# Properties predicted by machine learning (not simulated directly)

## glassy Nb2O5–ZnO (92.3 mol% Nb2O5, 7.7 mol% ZnO)
ML-r2SCAN with HSE06's shift results
remark: a learned potential made the glass; this method failed a lab check
predicted E_Tauc: 4.14 eV

## Ag3Cl3F2 in #8
ML-DFT (r2SCAN) results
predicted band gap E_g: 0.00 eV

## Cd2MgS3 in #44, Cd_Mg defect, under the most favorable growth conditions for the defect
ML-r2SCAN with HSE06 band edges results
remark: further charges may be stable
defect formation energy E^f for a mid-gap Fermi level: -0.03 eV

## CoMnO8Te2(0 0 1) slab in #4, from the bulk band edges
ML-r2SCAN+U results
ionization potential: 7.07 eV

## N2TaZn in #59
ML-DFT (r2SCAN) results
bulk modulus B_0: 229 GPa

## amorphous Al54La23As14Ta9 oxide
ML-DFT (r2SCAN) results
remark: a learned potential made the glass
predicted E_gap (incl. tail states): 4.05 eV

## Pt(001)/Bi2O3(010) interface
ML-r2SCAN+rVV10 results
remark: this method failed a lab check
work of separation: 1.17 J/m^2

## Cmcm Hf3AlN(001) on P42/mnm FeGa3(001)
ML-r2SCAN+rVV10 with HSE06 band edges results
remark: this method failed a lab check
electron barrier height: 0.45 eV